Rough figures, taken from calculations and perturbed at random

C (carbon) (Fd-3m), S-Ge pair (S_C–Ge_C) | approximate HSE | binding energy of the complex (Fermi energy at the conduction band edge, energy released on pairing) 0.22 eV
ZnO (zinc oxide), Sn-In pair (Sn_Zn–In_Zn) | approximate HSE | E(+/2+) - E_VBM 1.56 eV
MgO (magnesium oxide), diffusion of interstitial Sn, q = +2 | approximate HSE | ΔE_m for 3D migration 1.68 eV
4H-silicon carbide (P6_3mc), vacancy-P pair (V_Si–P_C) | approximate HSE (remark: P_C–v_Si(0) can rearrange into a lower defect; P_C–v_Si can rearrange into a lower defect; v_Si can rearrange into a lower defect) | binding energy of the complex (neutral pair from neutral constituents, energy released on pairing) 4.2 eV
tetragonal strontium titanate, diffusion of interstitial P, q = +5 | approximate HSE | ΔE_m for 3D migration 2.54 eV
LaAlO3 (R-3c), Co migration by the interstitial mechanism, rhombohedral, charge 0, unpaired electrons: 1 | approximate r²SCAN | ΔE_m for 3D migration 1.1 eV
monoclinic zirconia (P2_1/c), F-Ti pair (F_i–Ti_Zr) | approximate HSE (remark: Ti_Zr–F_i(+1) can rearrange into a lower defect; Ti_Zr–F_i(+1) is lower with its parts further apart; the host may rearrange around Ti_Zr–F_i(+1); a lower state of Ti_Zr–F_i(+1) may be missing; Ti_Zr–F_i can rearrange into a lower defect; F_i(+1) can rearrange into a lower defect; F_i can rearrange into a lower defect) | binding energy of the complex (Ti_Zr⁰ + F_i⁺ -> (Ti_Zr–F_i)⁺, energy released on pairing) 0.31 eV
Si (silicon), diffusion of interstitial B, q = +1 | approximate HSE | ΔE_m for 3D migration 0.74 eV